- amorphous Al0.5Er0.5O0.91N0.39 on InAlAs2: ML-r2SCAN with hybrid band edges (remark: a learned potential made the glass; this method failed a lab check; 4f levels left out) electron barrier 1.52 eV
- InAs with an amorphous La0.8Ta0.2O1.7 overlayer: ML-r2SCAN with hybrid band edges (remark: a learned potential made the glass; this method failed a lab check) electron barrier 3.43 eV
- GaN with an amorphous Ho0.6Y0.4O1.5 overlayer: ML-r2SCAN with hybrid band edges (remark: a learned potential made the glass; this method failed a lab check; 4f levels left out) electron barrier 1.30 eV
- InAs with an amorphous SrO overlayer: ML-r2SCAN with hybrid band edges (remark: a learned potential made the glass; this method failed a lab check) electron barrier 2.41 eV
- InGaP2 with an amorphous In2Zn2O5 overlayer: ML-r2SCAN with hybrid band edges (remark: a learned potential made the glass; this method failed a lab check) electron barrier -1.19 eV
- 1L-WSe2 with an amorphous AlO1.29N0.14 overlayer: ML-r2SCAN with hybrid band edges (remark: a learned potential made the glass; this method failed a lab check) electron barrier 1.23 eV
- GaN with an amorphous Ge0.8Sc0.2O1.9 overlayer: ML-r2SCAN with hybrid band edges (remark: a learned potential made the glass; this method failed a lab check) electron barrier 1.20 eV
- amorphous Si0.7Al0.3O1.59N0.18 on GaN: ML-r2SCAN with hybrid band edges (remark: a learned potential made the glass; this method failed a lab check) electron barrier 3.69 eV